KPbPaSe<sub>4</sub> in #74 | ML-r2SCAN+rVV10 shifted to the HSE06 gap | direct absorption coefficient at 589 nm: 0 per μm
USeTe in #129 | ML-r2SCAN+rVV10 | second-order elastic constant C<sub>33</sub>: 83 GPa
Ca<sub>2</sub>VO<sub>3</sub>(SbO<sub>4</sub>) in #8 | ML-r2SCAN | highest longitudinal piezoelectric coefficient g: 37 mV m/N
SrSe in I4/mmm | ML-r2SCAN+rVV10 | estimated min. direct gap (incl. SOC): 2.5 eV
RbSbS2 in P-1 | ML-DD-r2SCANH with spin-orbit coupling | minimum direct energy gap less the fundamental gap with the dielectric-dependent hybrid DD-r²SCANH: 0.05 eV
ZrAgSb<sub>2</sub> in #38 | ML-r2SCAN | interband ε<sub>2</sub> at 1.5 eV: 22
CoPtGa4 in R-3m | ML-r2SCAN | bare intraband plasma frequency ħω_p: 6.3 eV
Zr6Al8Ga4Ag9Pt3 in P-4m2 | ML-r2SCAN | reflectance at 633 nm: 53 %
smirnite (Bi<sub>2</sub>O<sub>2</sub>(TeO<sub>3</sub>)), H interstitial defect (H<sub>i</sub>), in the growth regime where the defect forms most readily | ML-r2SCAN+rVV10 with HSE06 band edges (remark: further charges may be stable) | defect formation energy ΔH<sub>D</sub>,q (q = +1, E<sub>F</sub> = E<sub>V</sub>): -1.6 eV
film of hexagonal Ti<sub>3</sub>AlC<sub>2</sub>(0001) on monoclinic Ga<sub>2</sub>O<sub>3</sub>(100) | ML-r2SCAN+rVV10 with HSE06 band edges (remark: this method failed a lab check) | Schottky barrier height for holes: 4.2 eV
Sr<sub>8</sub>Ca<sub>2</sub>Ti<sub>3</sub>O<sub>16</sub> in #148 | ML-r2SCAN + spin-orbit coupling | spin-splitting strength α in the conduction band: 0.000 eV Å
junction between Cd<sub>0.875</sub>Zn<sub>0.125</sub>S and CdSe on a (001) GaAs substrate | ML-HSE06 + spin-orbit coupling | estimated energy gap of Zn<sub>0.125</sub>Cd<sub>0.875</sub>S: 2.1 eV